These calculated values have been blurred a little, so none is exact.

In the approximate HSE06 hybrid DFT description of the Hᵢ-Ga_Si associate in Si, the binding energy (positive if they attract) (between neutral defects) is about 1.53 eV.
Density functional theory with approximate HSE06 hybrid DFT puts the binding energy (positive if they attract) (between neutral defects) for Al on Hf's site next to Si on Hf's site in monoclinic HfO2 (P21/c) at about 0.56 eV.
Here the binding energy (positive if they attract) (between neutral defects) for the Hᵢ-V_P associate in GaP (remark: v_P–H_i can rearrange into a lower defect; v_P can rearrange into a lower defect) is given by approximate HSE06 hybrid DFT as 2.80 eV.
Using approximate HSE06 hybrid DFT, we find that the binding energy (positive if they attract) (between neutral defects) for Mg on Si's site next to N on C's site in 4H-SiC (P63mc) is about 3.71 eV.
With approximate HSE06 hybrid DFT, the binding energy (positive if they attract) (between neutral defects) for the Ta_Hf-N_O associate in monoclinic HfO₂ (P2₁/c) is 3.3 eV.
Density functional theory with approximate HSE06 hybrid DFT puts the binding energy (positive if they attract) (between neutral defects) for the Hᵢ-Ti_Hf associate in monoclinic HfO₂ at about 2.38 eV.
For the Liᵢ-Ge_Si associate in α-quartz SiO₂, the binding energy (positive if they attract) (between neutral defects) at the approximate HSE06 hybrid DFT level of theory is 2.14 eV.
Approximate HSE06 hybrid DFT binding energy (positive if they attract) (between neutral defects) for the B_Ge-As_Ge associate in Ge: about 0.50 eV.
For the V_O-Al_Ge associate in alpha-quartz GeO₂ (P3₁21), we find the approximate HSE06 hybrid DFT binding energy (positive if they attract) (between neutral defects) to be 1.45 eV.
In approximate HSE06 hybrid DFT, the binding energy (positive if they attract) (between neutral defects) associated with the V_Si-V_O associate in tetragonal HfSiO₄ (I4₁/amd) (remark: v_O–v_Si can rearrange into a lower defect; v_Si(0) can rearrange into a lower defect; v_Si can rearrange into a lower defect) is about 6.19 eV.
Going by approximate HSE06 hybrid DFT, the binding energy (positive if they attract) (between neutral defects) for Be on B's site next to C on N's site in BN (F-43m) should be 1.67 eV.
Applied to the V_Zr-Ge_Zr associate in baddeleyite (ZrO₂) (remark: the host may rearrange around Ge_Zr–v_Zr(0); the host may rearrange around v_Zr(0); v_Zr can rearrange into a lower defect), approximate HSE06 hybrid DFT gives the binding energy (positive if they attract) (between neutral defects) as 0.6 eV.
[approximate HSE06 hybrid DFT] The binding energy (positive if they attract) (between neutral defects) for the Hᵢ-Sn_In associate in monoclinic ZnGaInO₄ (P2/m, alloy in an ordered configuration) is about -0.75 eV.
According to approximate HSE06 hybrid DFT, the binding energy (positive if they attract) (between neutral defects) for the Oᵢ-Hf_Si associate in β-Si₃N₄ equals about 1.36 eV.
Using approximate HSE06 hybrid DFT, we find that the binding energy (positive if they attract) (between neutral defects) for the V_Ge-P_Ge associate in Ge is about 1.38 eV.
In the case of the S_O-Ag_Zn associate in ZnO, the binding energy (positive if they attract) (between neutral defects) from approximate HSE06 hybrid DFT is about 1.04 eV.
